ML estimates for possibly hypothetical materials (not first-principles results)

We ran ML-r2SCAN on Hf2AsBS2 (space group Imm2) and found that its speed of sound (transverse waves) is 3.25 km/s.